Within ML-r2SCAN with hybrid band edges, amorphous Dy0.8Si0.2O1.6 on GaN (remark: a learned potential made the glass; this method failed a lab check; 4f levels left out) is found to have a conduction band offset (Dy<sub>0.8</sub>Si<sub>0.2</sub>O<sub>1.6</sub> relative to GaN) of 1.95 eV. orthorhombic Zn<sub>5</sub>Ni<sub>6</sub>Sr<sub>3</sub> (space group Immm) was studied in ML-r2SCAN, where its formation energy equals -0.13 eV atom⁻¹. Within ML-HSE06, monoclinic IrScCd<sub>2</sub>O<sub>6</sub> (10-1) (space group P2<sub>1</sub>/c) (from the bulk band edges) is found to have an ionization potential of 6.05 eV. Within ML-r2SCAN+rVV10, Cs3K3CdBr8 (space group R-3m) is found to have a hole eff. mass of 8.3 m₀. Within ML-r2SCAN+U, monoclinic Au<sub>3</sub>NiO<sub>6</sub> (001) (space group C2/c) is found to have an ionization potential of 6.92 eV. Within ML-DD-RSH-CAM, triclinic BiBa<sub>2</sub>As<sub>3</sub>C<sub>6</sub>O<sub>18</sub> (space group P-1) is found to have a predicted E<sub>gap</sub> of 6.69 eV. Within ML-r2SCAN, tetragonal SnGe<sub>2</sub>Si (space group I-42d) (temperature: 300) is found to have a mean κ<sub>lat</sub> at 300 K with no phonon–isotope scattering (r2SCAN phonon BTE) of 35 W/mK. Within ML-r2SCAN, Na3Ba3AsP2 (space group P-62m) (remark: without LO-TO splitting) is found to have a highest Γ-point phonon frequency of 230 1/cm. Interstitial Mn in WSeS (space group P-6m2) (in the growth that favours it most) was studied in ML-r2SCAN+rVV10 with HSE06 band edges (remark: further charges may be stable), where its energy of defect formation with the Fermi level at the gap centre equals 2.38 eV. amorphous Zr-Ti-H (10 at.% Ti and 7 at.% H, balance Zr, 2.501 g/cm3) was studied in ML-r2SCAN (remark: a learned potential made the glass), where its static relative permittivity equals 17.2. rhombohedral GdCeN<sub>2</sub> (0001) (space group R-3m) was studied in ML-r2SCAN, where its surface formation energy equals 1.75 J m-2. Within an ML model of a dielectric-dependent hybrid + spin-orbit coupling, the β-Y<sub>2</sub>S<sub>3</sub>/β-Al<sub>0.75</sub>Ga<sub>1.25</sub>O<sub>3</sub> interface, (−201) orientation, at the in-plane lattice constant of β-Ga<sub>2</sub>O<sub>3</sub> (remark: this method failed a lab check) is found to have a CBO (β-Al<sub>0.75</sub>Ga<sub>1.25</sub>O<sub>3</sub> relative to β-Y<sub>2</sub>S<sub>3</sub>) of 0.42 eV. The (110) surface of Zr8Ta8C2N3 (space group P-1) was studied in ML-r2SCAN, where its vacuum work function equals 3.70 eV. Within ML-r2SCAN, the (0001) surface of LuAgSn (space group P-62m) is found to have a vacuum work function of 3.66 eV. Within ML-HSE06, the Mg<sub>Ga</sub> defect in Ga<sub>5</sub>Lu<sub>3</sub>O<sub>12</sub> garnet (remark: further charges may be stable) is found to have a (0/−) defect level above the top of the valence band of 0.63 eV. Within ML-r2SCAN+rVV10 with HSE06 band edges, monolayer GeS on Co(10-10) (remark: this method failed a lab check) is found to have an n-type SBH of 0.84 eV.